Output of a DFT surrogate for possibly hypothetical materials (not simulated directly)

With ML-r²SCAN with hybrid band edges, we obtain for amorphous In0.7Ti0.3O1N0.43 on 4H-SiC (remark: a learned potential made the glass; this method failed a lab check) an electron barrier of -1.7 eV.
Calculations on the point defect Ge<sub>V</sub> in monoclinic BiVO<sub>2</sub>(SO<sub>3</sub>)<sub>2</sub> [P2<sub>1</sub>/c] with ML-r²SCAN with HSE06 band edges (remark: further charges may be stable) yield a transition level above valence band (0/-1) of 1.9 eV.
With ML-r²SCAN+rVV10, we obtain for the ZrS(001)/Cu<sub>2</sub>CdSiTe<sub>4</sub>(110) interface (remark: this method failed a lab check) a work of separation of 0.5 J/m².
Calculations on monoclinic SbInTeO<sub>6</sub> [Pc] with ML-r²SCAN+U and HSE06 yield a static permittivity of 17.
Calculations on orthorhombic Ca<sub>6</sub>LaY<sub>6</sub>MgIn<sub>10</sub> [P2<sub>1</sub>2<sub>1</sub>2<sub>1</sub>] with ML-r²SCAN yield an energy of formation of -0.5 eV per atom.
Calculations on orthorhombic GaF<sub>3</sub> (gallium(III) fluoride) [Pnma] with ML-r²SCAN (remark: without LO-TO splitting) yield a top optical phonon of 663 cm⁻¹.
Calculations on amorphous Fe61Si27Te12 oxide with ML-r²SCAN with HSE06's shift (remark: a learned potential made the glass; this method failed a lab check) yield an estimated Tauc gap of 4.0 eV.
Calculations on Fe<sub>0.85</sub>Co<sub>0.06</sub>B<sub>0.09</sub> glass with ML-r²SCAN (remark: a learned potential made the glass) yield a formation energy of 0.1 eV/atom.
Calculations on BaCa6Mg2 [C2/m] with ML-r²SCAN yield a bulk modulus of 18 GPa.
With ML-r²SCAN+rVV10, we obtain for tetragonal Rb<sub>3</sub>Re<sub>2</sub>OBr<sub>10</sub> [I4/mmm] an energy of formation of -1.2 eV per atom.
Calculations on tetragonal LaIrPdAs<sub>2</sub> [P4/nmm] with ML-r²SCAN yield a bulk modulus of 138 GPa.
With ML-r²SCAN+rVV10, we obtain for amorphous Ge74Te26 (remark: a learned potential made the glass) a density of 5.4 g/cm³.